Machine-learning estimates, not calculations

formula, method, remark, ideal work of separation (W_sep) [J/m²]
cubic TaN (100) grown on cubic SnTe (110), ML-estimated r2SCAN+rVV10, this method failed a lab check: work of separation, 1.1